Crystal, Method, Result
"I-42d CuInTe2(103) on Fm-3m MgS(100), lattice match 2", ML-r2SCAN+rVV10 with HSE06 band edges, valence band offset of CuInTe2 with respect to MgS 1.38 eV
monolayer phosphorene on Ni(100), ML-r2SCAN+rVV10, unrelaxed work of adhesion 4.22 J m⁻²